Predictions of a model fitted to DFT for real and hypothetical materials (not first-principles results).

Task: estimate the ML-r2SCAN+rVV10 and PBEsol+U result for UPt3Rb2S6 in No. 69.
Answer: static dielectric constant 12

Q: What does ML-r2SCAN+rVV10 and PBEsol+U give for InTaS$_4$ in #14?
A: The static dielectric constant is 45.

Q: What does ML-HSEsol give for Li$_2$SiTe$_2$S in #36?
A: The static dielectric constant is 8.

Task: estimate the ML-r2SCAN+U, with HSE06's ε∞ result for SrHo$_2$MgO$_5$ in #71.
Answer: static dielectric constant 28

Q: What does ML-r2SCANh give for FeInO$_3$ in #185?
A: The static dielectric constant is 15.

Task: estimate the ML-r²SCAN result for GaSiAg$_3$GeS$_6$ in #121.
Answer: static dielectric constant 11

Task: estimate the ML-r2SCAN+U and HSE06 result for Cu$_8$Fe$_2$O$_5$(PO$_4$)$_4$ in #12.
Answer: static dielectric constant 11

Task: estimate the ML-r2SCAN+U, with PBEsol+U's ε∞ result for FeTi$_2$NbO$_8$ in #38.
Answer: static dielectric constant 112

Task: estimate the ML-r2SCAN and HSE06 result for Ag$_3$Bi$_3$SnS$_8$ in #166.
Answer: static dielectric constant 57

Q: What does ML-r2SCAN and HSE06 give for YSiHBrF3 in Pm?
A: The static dielectric constant is 7.

Task: estimate the ML-r2SCAN+rVV10 and HSE06 result for TlPrP$_2$S$_7$ in #14.
Answer: static dielectric constant 12

Task: estimate the ML-r2SCAN+U and PBEsol+U result for Ra$_4$Co$_3$NbO$_{12}$ in #1.
Answer: static dielectric constant 22

Task: estimate the ML-r2SCAN+U and HSE06 result for TiTaO$_4$ in #12.
Answer: static dielectric constant 17

Q: What does ML-r2SCAN+rVV10 give for Li2U2NbVO12 in P-1?
A: The static dielectric constant is 13.

Q: What does ML-r2SCAN0 give for CaRhF$_6$ in #44?
A: The static dielectric constant is 5.5.

Q: What does ML-r²SCAN give for Cs$_4$Ge$_2$PdN$_2$O$_{11}$ in #2?
A: The static dielectric constant is 7.